{"formula": "CaAg2GeS4", "sg": "P-42m", "case": "neutral Ca vacancy, Ca-rich", "xc": "ML-r2SCAN+rVV10", "ΔE_f [eV]": 5.37}